Estimated by a model fitted to DFT

- monoclinic Cu2SiSe3(010)/monoclinic Cu2GeS3(010) interface: surrogate r2SCAN+rVV10 work of separation 1.1 J/m²
- hexagonal Pd2Si(10-10)/orthorhombic Nb2C(201) interface: surrogate r2SCAN+rVV10 work of separation 3.6 J/m²
- cubic Pd13Te3(111)/hcp Er(0001) interface: surrogate r2SCAN+rVV10 work of separation 4.3 J/m²
- trigonal Ta2C(0001)/tetragonal BaNb7O9(001) interface: surrogate r2SCAN+rVV10 work of separation 2 J/m²
- hexagonal Ru(0001)/orthorhombic BaPd(010) interface: surrogate r2SCAN+rVV10 work of separation 1.9 J/m²
- I4/mcm CoSn2(110) on Fm-3m LuS(100): surrogate r2SCAN+rVV10 work of separation 1.5 J/m²
- tetragonal CuMnAs(100)/enargite-type Cu3PSe4(010) interface: surrogate r2SCAN+rVV10 (remark: this method failed a lab check: work of separation) work of separation 1.5 J/m²
- tetragonal Sr3Ti2O7(001)/α-Li3N(11-20) interface: surrogate r2SCAN+rVV10 work of separation 1 J/m²
- fluorite-type NiSi2(111)/orthorhombic Sc2Se3(001) interface: surrogate r2SCAN+rVV10 (remark: this method failed a lab check: work of separation) work of separation 0.7 J/m²
- orthorhombic ZrPtGe(100)/Heusler Co2FeSi(110) interface: surrogate r2SCAN+rVV10 work of separation 4.4 J/m²
- orthorhombic FeAl6(111)/orthorhombic HfSi(001) interface: surrogate r2SCAN+rVV10 work of separation 2.5 J/m²
- P-421c Pd4Se(100) on C2/m Ga2O3(100): surrogate r2SCAN+rVV10 (remark: this method failed a lab check: work of separation) work of separation 1.1 J/m²
- Ni(001) on CaO(110) (rock salt structure): surrogate r2SCAN+rVV10 (remark: this method failed a lab check: a work of adhesion's change between two substrates) work of separation 1.9 J/m²
- cubic LaSe(100)/CsCl-type TlCl(100) interface: surrogate r2SCAN+rVV10 (remark: this method failed a lab check: work of separation) work of separation 0.6 J/m²
- cubic LiZn(111)/rock-salt GdSb(100) interface: surrogate r2SCAN+rVV10 work of separation 1.2 J/m²
- rhombohedral NaInS2(10-14)/cubic KCl(100) interface: surrogate r2SCAN+rVV10 work of separation 0.3 J/m²
- hexagonal WC(10-10)/rhombohedral CsGeI3(11-20) interface: surrogate r2SCAN+rVV10 (remark: this method failed a lab check: work of separation) work of separation 0.4 J/m²
- I4/mmm In(001) on Pm-3m TlCl(100): surrogate r2SCAN+rVV10 (remark: this method failed a lab check: work of separation) work of separation 0.3 J/m²
- Os(0001) on B-ended MgB2(10−14) (aluminium diboride structure): surrogate r2SCAN+rVV10 (remark: this method has passed no lab check, and failed one on pairs that react) work of separation 3.6 J/m²
- hexagonal Zr5Ge3(10-10)/tetragonal CdSiAs2(110) interface: surrogate r2SCAN+rVV10 (remark: this method failed a lab check: work of separation) work of separation 2.4 J/m²
- tetragonal Mn3Ga(001)/orthorhombic Sr2Sn(001) interface: surrogate r2SCAN+rVV10 (remark: this method failed a lab check: work of separation) work of separation 1.5 J/m²
- cubic ZrN(100)/trigonal CaMg2Sb2(0001) interface: surrogate r2SCAN+rVV10 (remark: this method failed a lab check: work of separation) work of separation 1 J/m²
- CrB-type TaB(111)/WC-type MoP(10-10) interface: surrogate r2SCAN+rVV10 work of separation 3.6 J/m²
- P63/mmc Hf(10-11) on P6/mmm NdGa2(10-11): surrogate r2SCAN+rVV10 work of separation 3 J/m²